Estimates, from a fitted model

Columns: ML-estimated band gap [eV]; ML-estimated volume per atom V₀ [Å³]
Er1.97La0.03W3O12 | 4.0 14.46
DyBr0.97Cl0.03S | 3.5 28.5
Sn0.2Ge0.8Se | 1.0 24.1
KCI3 | 2.6 37.3
Rb0.4Cs1.6PtCl6 | 2.1 29.6
Mg0.1Ca0.9Mn2O5 | 1.5 11.15
Li3La0.9Gd0.1As2 | 0.9 19.00
KGa0.2In0.8Te2 | 1.7 34.0
CsLaSe2 | 3.2 35.8
Ga1.8Ge0.097Mg1.1O4Si0.003 (No. 227) | 5.4 10.15
SiSnSe3 | 1.9 26.4
Fe0.9Co0.1Si (No. 198) | 0.13 11.36
Mn5Te4Cl0.8Br1.2O12 | 3.2 16.29
LiScW3O9 | 1.1 11.27
RbCl0.9Br0.1 (No. 225) | 7.8 36.4
Gd0.92Eu0.08H3O3 | 5.6 9.00
K2BaGeS4 | 3.8 27.4
Dy3GaSe6 | 2.0 25.3
NaZnN | 1.4 12.94
Si0.99Ge0.01 | 1.1 20.1
As2K3Pr | 0.9 33.5
ZnSi0.98Ge0.02As2 | 1.8 21.5
Zn2Si | 0.9 17.36
N0.98O0.02 | 6.7 19.46